Estimates, from a fitted model

# ML-estimated zero-frequency dielectric constant; ML-estimated bandgap [eV]; ML-estimated Debye temperature [K]
Bi1.6Sc0.4Se3 is 75 0.45 180
Zn7As2O12 is 9.3 3.96 390
YbSrGe4N7 is 15.1 2.85 490
CaSb2Bi2O9 is 25.9 3.41 380
tetragonal GaTiTaO6 (P4_2/mnm) is 39.9 3.43 590
SrSb4O11 is 13.6 3.60 390
NbBiCa2O6 is 43.1 3.07 410
LaHfNbSe6 is 31.3 0.69 200
ZnNbKO4 is 9.6 4.44 320
V6Y3Rb9SO27 is 10.5 3.41 300
Ba2InNb0.95V0.05La0.036O6.054 is 31.3 3.48 450
monoclinic MoEuS4 (C2/c) is 12.7 1.39 230
KAs3PbO9 is 12.8 3.82 310
Dy0.4Ca0.6MnO3 is 26.5 1.48 570
MgHgB2O5 is 8.1 3.87 380
BiCo3Nb4Sr6O22 is 33.0 1.93 450
Sr4SbN3O is 15.1 1.58 310
HfH4 is 16.8 2.59 470
Sr0.04Ba1.96InNbMo0.02O6.06 is 31.5 3.53 450
ZnTiSi3O9 is 7.9 4.56 620
YGeNO2 is 11.9 3.91 480
B0.99O0.01N is 6.3 6.14 1800
Na3AsH6O7 is 6.2 5.36 400
Na2CaTe0.01H8S1.99O12 is 6.1 6.73 390